These calculated values have been blurred a little, so none is exact

Al2O3 in R-3c, +2 state of Ni_int, corundum, unpaired electrons: 2 | approximate HSE06 (remark: By the program's test, r2SCAN's top is a crossing of two electronic states, and not a smooth saddle) | kinetic barrier to long-range diffusion (in all three dimensions) 3.28 eV
monoclinic HfO2, nearest-neighbour pair of the O vacancy and the W-on-Hf substitution | approximate HSE06 | location of ε(+4/+3) above the valence band edge 2.39 eV
4H-SiC, B occupying one C site and Mg on the Si sublattice side by side | approximate HSE06 (remark: B_C–Mg_Si can rearrange into a lower defect) | binding energy (positive if they attract) (B_C(-1) + Mg_Si(-2) → B_C–Mg_Si(-3)) -1.69 eV
HfZrO4 in Pc, La_Zr-La_Zr pair, an ordered alloy | approximate HSE06 (remark: La_Zr–La_Zr(0) has rearranged away from the named sites; the host may rearrange around La_Zr–La_Zr(0)) | pair binding energy at total charge 0 0.92 eV
bixbyite In2O3 in Ia-3, Mg on In's site next to a vacancy of In | approximate HSE06 | neutral-state association energy 1 eV
cubic BN, Mg_B-V_B pair | approximate HSE06 (remark: Mg_B–v_B(-4) may not be converged; Mg_B–v_B can rearrange into a lower defect; v_B(-3) may not be converged) | pair binding energy (Mg_B(-1) + v_B(-3) → Mg_B–v_B(-4)) -2.06 eV
α-quartz SiO2, B_Si-K_i pair | approximate HSE06 | binding energy of the neutral pair 6.39 eV
wurtzite GaN in P63mc, B on the Ga sublattice next to substitutional C on the N site | approximate HSE06 (remark: B_Ga–C_N(+4) has rearranged away from the named sites; the host may rearrange around C_N(+3)) | binding energy (Fermi level at the valence band's top) 2.2 eV
A-La2O3, Ge substituting for La immediately neighbouring Y at a site normally held by La | approximate HSE06 (remark: Ge_La–Y_La(-1) has rearranged away from the named sites; the host may rearrange around Ge_La–Y_La(-1); the host may rearrange around Ge_La–Y_La(-3)) | transition level above valence band (-1/-3) 4.17 eV
β-Ga2O3, Sn in place of one Ga atom beside Hf in place of one Ga atom | approximate HSE06 | binding energy evaluated at mid-gap -0.48 eV
SiGe in F-43m, interstitial W diffusion, ordered zinc-blende, charge 0 | approximate r2SCAN (remark: At the highest saddle the closed shell isn't the lowest electronic state; If the spin changes on the way, to 2 unpaired electrons, the barrier in r2SCAN could be as low as 2.16 eV; If the spin changes on the way, to 2 unpaired electrons, the barrier in HSE06 could be as low as 2.18 eV; If the spin changes on the way, to 4 unpaired electrons, the barrier in r2SCAN in the smaller cell could be as low as 2.20 eV) | migration energy (in all three dimensions) 2.22 eV
silicon, H interstitial paired with Ga occupying one Si site at nearest-neighbour distance | approximate HSE06 | binding energy with the Fermi level at the conduction band's bottom 0.24 eV
monoclinic ZrO2, substitutional Nb on the Zr site next to Ge on the Zr sublattice | approximate HSE06 | complex binding energy with E_F at the host's own trapped hole's level 0.1 eV
rhombohedral LaAlO3, La vacancy as a nearest neighbour of the Si_Al substitutional defect | approximate HSE06 (remark: the host may rearrange around Si_Al–v_La(+1); the host may rearrange around Si_Al–v_La(0)) | transition level for +1/0 relative to the VBM 0.11 eV
rock-salt MgO, nearest-neighbour configuration of substitutional Na on the Mg site and a vacancy on the Mg sublattice | approximate HSE06 | binding energy of the -3 complex -0.79 eV
β-Si3N4, Mg on Si's site next to P on Si's site | approximate HSE06 | binding energy (positive if they attract) (Mg_Si(-2) + P_Si(+1) → Mg_Si–P_Si(-1)) 1.38 eV
zinc-blende InP, Zn_In-H_i complex | approximate HSE06 | binding energy with the Fermi level at the valence band's top 1.08 eV
fluorite CaF2, Y substituting for Ca next to a V_F vacancy | approximate HSE06 | transition level above valence band (+2/+1) 6.8 eV
2H-MoS2, Nb_Mo-H_i complex | approximate HSE06 | pair binding energy for a Fermi level at the valence band's top 0.75 eV